Estimates for ideal, clean interfaces

[estimated r²SCAN+rVV10] P21212 Pd7Se4(010) on I4/mcm Mo2B(101): work of separation = 3.8 J/m²
[estimated r²SCAN+rVV10] Fd3̄m ZrW₂ (110) covered by Cmcm HfSi₂ (010): work of separation = 4.6 J/m²
[estimated r²SCAN+rVV10] Fd-3m LaMg2(110) on C2/c Ta6S(10-1): work of separation = 2.4 J/m²
[estimated r²SCAN+rVV10] I4̄2d CuAlS₂ (101) covered by P6₃/mmc Tc (101̄1) (remark: this method failed a lab check: work of separation): work of separation = 2.3 J/m²
[estimated r²SCAN+rVV10] Ia3̄ In₂O₃ (100) covered by P4/nmm BaHI (001): work of separation = 0.6 J/m²
[estimated r²SCAN+rVV10] R3̄m RbSmO₂ (101̄4) covered by P6/mmm LaCu₂ (101̄0) (remark: this method failed a lab check: work of separation): work of separation = 1 J/m²
[estimated r²SCAN+rVV10] I4₁/amd CaCrO₄ (110) covered by Fm3̄m NbN (100) (remark: this method failed a lab check: work of separation): work of separation = 1.4 J/m²
[estimated r²SCAN+rVV10] P6₃/mmc Tm (0001) covered by Fm3̄m Th (111): work of separation = 2.5 J/m²
[estimated r²SCAN+rVV10] Fm3̄m MgO (100) covered by P6₃/mmc Ti₃Al (101̄0) (remark: this method failed a lab check: work of separation): work of separation = 1.7 J/m²
[estimated r²SCAN+rVV10] Pm3̄n Nb₃Sn (100) covered by P3̄m1 Ni₂In₃ (101̄0): work of separation = 3.5 J/m²
[estimated r²SCAN+rVV10] P6₃/mmc Nb₄AlC₃ (0001) covered by Pm3̄m ErMg (100): work of separation = 3.1 J/m²
[estimated r²SCAN+rVV10] Pmn21 Ag3PS4(010) on Fm-3m Cs2SnCl6(111): work of separation = 0.3 J/m²